Machine-learning estimates, not calculations

Fm-3m Fe3Al(100) on Fm-3m Al(110)
functional: ML-predicted r2SCAN+rVV10
work of separation: 3.62 J/m²

I4/mmm Y2BiO2(103) on I4/mmm Bi2O2Se(103)
functional: ML-predicted r2SCAN+rVV10
remark: this method failed a lab check: work of separation
work of separation: 1.7 J/m²

tetragonal Pt2Si(112)/orthorhombic CoGe2(111) interface
functional: ML-predicted r2SCAN+rVV10
work of separation: 2.47 J/m²

cubic CsHgF3(110)/tetragonal Cu2CdSnTe4(101) interface
functional: ML-predicted r2SCAN+rVV10
work of separation: 0.9 J/m²

cubic Ta(110)/hexagonal SrAg5(11-21) interface
functional: ML-predicted r2SCAN+rVV10
work of separation: 2.7 J/m²

cubic Ni(100)/tetragonal TaAs(101) interface
functional: ML-predicted r2SCAN+rVV10
work of separation: 3.78 J/m²

hexagonal Cr2AlC(0001)/monoclinic BiSe2(100) interface
functional: ML-predicted r2SCAN+rVV10
remark: this method failed a lab check: work of separation
work of separation: 3.07 J/m²

tetragonal InGaP2(001) [zincblende (100)]/orthorhombic Sr3Sn2O7(100) interface
functional: ML-predicted r2SCAN+rVV10
work of separation: 1.14 J/m²

cubic Fe(110)/cubic FeRh(110) interface
functional: ML-predicted r2SCAN+rVV10
work of separation: 4.75 J/m²

cubic K2Te(110)/tetragonal BaSrTi2O6(100) [perovskite (110)] interface
functional: ML-predicted r2SCAN+rVV10
work of separation: 0.51 J/m²

cubic ThP(100)/cubic Co3O4(100) interface
functional: ML-predicted r2SCAN+rVV10
remark: this method failed a lab check: work of separation
work of separation: 4.62 J/m²

Fm-3m VN(100) on P63/mmc BaAgSb(0001)
functional: ML-predicted r2SCAN+rVV10
remark: this method failed a lab check: work of separation
work of separation: 0.47 J/m²